Estimated by a model fitted to DFT

## 3C-SiC, migration of the Fe interstitial, +1 charge state
surrogate r²SCAN results
migration barrier: 2.5 eV